Estimated by a model fitted to DFT

When Mn<sub>3</sub>Ga (001) with a TiTc (100) overlayer is calculated with ML-predicted r2SCAN+rVV10, the work of separation W<sub>sep</sub> is 4.37 J/m2.
We ran ML-predicted r2SCAN+rVV10 on Cmcm ScGe(010) on C2/m HgCdO2(11-1) (remark: this method failed a lab check: work of separation) and found that its work of separation W<sub>sep</sub> is 2.61 J/m2.
When BaHBr (001) with a TaMoN (001) overlayer is calculated with ML-predicted r2SCAN+rVV10 (remark: this method failed a lab check: work of separation), the work of separation W<sub>sep</sub> is 0.71 J/m2.
When Zr<sub>3</sub>AlN (001) with a TmMg (100) overlayer is calculated with ML-predicted r2SCAN+rVV10, the work of separation W<sub>sep</sub> is 2.5 J/m2.
We ran ML-predicted r2SCAN+rVV10 on NbAs (001) with a Ti (0001) overlayer and found that its work of separation W<sub>sep</sub> is 4.81 J/m2.
We ran ML-predicted r2SCAN+rVV10 on BaO<sub>2</sub> (001) with a FePt (001) overlayer (remark: this method failed a lab check: work of separation) and found that its work of separation W<sub>sep</sub> is 3.31 J/m2.
We ran ML-predicted r2SCAN+rVV10 on NbB (001) with a Cu<sub>3</sub>Al (021) overlayer and found that its work of separation W<sub>sep</sub> is 4.03 J/m2.
When KI (110) with a SrY<sub>2</sub>O<sub>4</sub> (001) overlayer is calculated with ML-predicted r2SCAN+rVV10, the work of separation W<sub>sep</sub> is 0.44 J/m2.
When IrSi (101) with a Pt (111) overlayer is calculated with ML-predicted r2SCAN+rVV10, the work of separation W<sub>sep</sub> is 4.11 J/m2.
When Cu<sub>2</sub>CdSiTe<sub>4</sub> (103) with a Cu<sub>2</sub>ZnSiTe<sub>4</sub> (103) overlayer is calculated with ML-predicted r2SCAN+rVV10, the work of separation W<sub>sep</sub> is 1.23 J/m2.
When P2/c InTaO4(11-1) on Pna21 CdP2(100) is calculated with ML-predicted r2SCAN+rVV10, the work of separation W<sub>sep</sub> is 0.51 J/m2.
When hexagonal MoTe<sub>2</sub> (0001) with a Co<sub>2</sub>Al<sub>9</sub> (011) overlayer is calculated with ML-predicted r2SCAN+rVV10 (remark: this method failed a lab check: work of separation), the work of separation W<sub>sep</sub> is 0.78 J/m2.
When CuAlS<sub>2</sub> (101) with a Co<sub>2</sub>FeSi (110) overlayer is calculated with ML-predicted r2SCAN+rVV10 (remark: this method failed a lab check: work of separation), the work of separation W<sub>sep</sub> is 1.7 J/m2.
We ran ML-predicted r2SCAN+rVV10 on monoclinic Al<sub>2</sub>O<sub>3</sub> (100) with a CoPt (100) overlayer (remark: this method failed a lab check: work of separation) and found that its work of separation W<sub>sep</sub> is 0.79 J/m2.
When SrZn<sub>2</sub>P<sub>2</sub> (0001) with an InSe (0001) [P6<sub>3</sub>/mmc] overlayer is calculated with ML-predicted r2SCAN+rVV10, the work of separation W<sub>sep</sub> is 0.48 J/m2.
We ran ML-predicted r2SCAN+rVV10 on K<sub>2</sub>PdCl<sub>4</sub> (001) with a NbP (001) overlayer (remark: this method failed a lab check: work of separation) and found that its work of separation W<sub>sep</sub> is 2.22 J/m2.